BaCuScS3 (No. 63), Mg substitutional on Cu by ML-r2SCAN with HSE06 band edges (remark: further charges may be stable) → transition level below conduction band (+1/0) 0.04 eV
Zr3N4 (No. 159), Zr self-interstitial by ML-DD-RSH-CAM (remark: further charges may be stable) → transition level below conduction band (+1/0) 0.09 eV
CsTlSeO4 (No. 82), O self-interstitial by ML-r2SCAN with HSE06 band edges (remark: further charges may be stable) → transition level below conduction band (+1/0) 3.88 eV
Ba3Al2F12 (Pnnm), S on F's site by ML-r2SCAN with HSE06 band edges (remark: further charges may be stable) → transition level below conduction band (+1/0) 5.66 eV
RbBa2NpO5 (No. 71), Rb-on-Np antisite defect by ML-r2SCAN with HSE06 band edges (remark: further charges may be stable) → transition level below conduction band (+1/0) 2.80 eV
BaRa2F6 (No. 139), S substitutional on F by ML-r2SCAN with HSE06 band edges (remark: further charges may be stable) → transition level below conduction band (+1/0) 4.81 eV
As2MgO6 (No. 136), As self-interstitial by ML-HSE06 hybrid DFT (remark: further charges may be stable) → transition level below conduction band (+1/0) 0.14 eV
Ra2CaB6O12 (No. 60), Si substitutional on B by ML-HSE06 hybrid DFT (remark: further charges may be stable) → transition level below conduction band (+1/0) 2.45 eV
GeSiO4 (P3121), V on Ge's site by ML-HSE06 hybrid DFT (remark: further charges may be stable) → transition level below conduction band (+1/0) 3.35 eV
BAs (No. 186), As self-interstitial by ML-r2SCAN with HSE06 band edges (remark: further charges may be stable) → transition level below conduction band (+1/0) 1.28 eV
Ac3TaO7 (C2221), Re on Ta's site by ML-HSE06 hybrid DFT (remark: further charges may be stable) → transition level below conduction band (+1/0) 2.74 eV
Cu2ZnGeTe3S (No. 8), Mn substitutional on Cu by ML-HSE06 hybrid DFT (remark: further charges may be stable) → transition level below conduction band (+1/0) 0.06 eV